At the ML-r2SCAN level, a-SiO₂/BiO_x/a-HfO₂ (3.6×10¹⁴ Bi atoms/cm² in the interlayer) (remark: a learned potential made the glass; this method failed a lab check; the HfO2 is largely crystalline) shows a threshold voltage shift of -0.719 V.

According to ML-r2SCAN+rVV10 with HSE06 band edges, 1L-ZrSe₂ in contact with TiS₂ (remark: this method failed a lab check) has a φBn of 0.88 eV.

At the ML-r2SCAN+rVV10 level, Rb₂PtN₂ (space group P3̄m1) shows a B0 of 39.3 GPa.

At the ML-r2SCAN level, a dilute Y solute in Zr (space group P6₃/mmc) shows a solution energy relative to the elemental solute of 0.35 eV.

According to ML-HSE06, Ba₇B₃₈SeO₁₈ (space group P1̄) has an electronic contribution to the dielectric constant of 4.90.

According to ML-r2SCAN+rVV10, Cs2SnSiTe4 (space group P21/c) (at 300 K) has a lattice thermal conductivity κ_pure of isotopically pure material of 0.241 W/mK.

At the ML-r2SCAN level, the (103) face of TiNb₂ (space group I4/mmm) shows an electron work function of 4.54 eV.

According to ML-DD-RSH-CAM, the point defect Li_Mg in ordered MgBr₀.₅Cl₁.₅ (space group R3̄m) (remark: further charges may be stable) has an E(-/0) - E_VBM of 2.11 eV.

At the ML-r2SCAN+rVV10 level, the neutral point defect V_Sn in Sr₃SnO (space group Pm3̄m) (tin-rich environment) shows an E_f of 4.03 eV.

According to ML-r2SCAN, TiAl2Pt2 (space group P4/mbm) has a plasma frequency ωp of 3.59 eV.

According to ML-r2SCAN, Li₂TlBSb₂ (space group F4̄3m) has an isotropic average of the lattice thermal conductivity tensor at 300 K without isotopic disorder (phonon Boltzmann equation, r2SCAN meta-GGA) of 1.36 W/mK.

At the ML-r2SCAN+rVV10 level, LiSr₂LaTe₄ (space group P2/m) shows a shear elastic modulus of 20.1 GPa.